These calculated values have been blurred a little, so none is exact

Task: estimate the approximate HSE06 result for the nearest-neighbour pair of the V_N defect and Si substituting for N in beta-Si3N4 [P63/m].
Answer: binding energy (positive if they attract) (Si_N(-1) + v_N(-1) → Si_N–v_N(-2)) 1.4 eV

Q: What does approximate HSE06 give for a complex of a Ca atom occupying an Al site and S on the N site in wurtzite AlN (remark: at or just beyond a band edge in HSE06)?
A: The position of the 0/-1 level above the VBM is 5.62 eV.

Task: estimate the approximate HSE06 result for the carbon vacancy beside phosphorus in place of one silicon atom in 4H-SiC.
Answer: Fermi-level-dependent binding energy at the conduction band's bottom 1.8 eV

Q: What does approximate HSE06 give for a Li atom occupying a Ga site beside a B atom occupying a Ga site in wurtzite GaN [P63mc]?
A: The association energy for B_Ga(0) + Li_Ga(-2) → B_Ga–Li_Ga(-2) is 0.23 eV.

Task: estimate the approximate HSE06 result for a complex of one N atom in place of a host O atom and the Sr_Hf substitutional defect at nearest-neighbour separation in HfZrO4 [Pc] (an ordered alloy).
Answer: pair binding energy for a Fermi level at mid-gap -0.49 eV

Q: What does approximate HSE06 give for substitutional Al on the Si sublattice next to a Na_i interstitial in α-quartz SiO2?
A: The binding energy of the complex formed via Al_Si(0) + Na_i(+1) → Al_Si–Na_i(+1) is 0.03 eV.

Q: What does approximate HSE06 give for one Ge atom in place of a host Al atom and one Ti atom in place of a host Al atom on neighbouring sites in alpha-Al2O3?
A: The energy lowering upon pairing, Ge_Al(-1) + Ti_Al(0) → Ge_Al–Ti_Al(-1) is 0.33 eV.

Q: What does approximate HSE06 give for Cu substituting for Ga beside substitutional B on the Ga sublattice in cubic GaAs?
A: The binding energy (positive if they attract) (B_Ga(0) + Cu_Ga(-2) → B_Ga–Cu_Ga(-2)) is 0.31 eV.

Q: What does approximate HSE06 give for Lu on Hf's site next to Mg on Hf's site in monoclinic HfO2?
A: The binding energy for E_F pinned at the conduction band's bottom is -0.22 eV.

Q: What does approximate HSE06 give for a H_i interstitial beside the O vacancy in monoclinic ZrO2 [P21/c]?
A: The CBM-referenced depth of ε(-1/-2) is 0.31 eV.

Q: What does approximate HSE06 give for a vacancy on the germanium site in zinc-blende SiGe [F-43m] (an ordered alloy) (remark: v_Ge(+1) can rearrange into a lower defect; v_Ge(0) can rearrange into a lower defect; at or just beyond a band edge in HSE06)?
A: The thermodynamic charge transition level (+1/0) from the valence band is -0.17 eV.

Q: What does approximate HSE06 give for As migration by the interstitial mechanism in Y3Al5O12 [Ia-3d] (garnet, charge -1) (remark: In r2SCAN a form with the displaced host atom further from the guest, or the host further rearranged, lies up to 0.4 eV below the lowest compact form; The lowest form's or the saddle's largest moves, in the smaller cell and then in HSE06, add up to over 0.8 Å, so HSE06's value is less sure)?
A: The migration enthalpy (in all three dimensions) is 1.13 eV.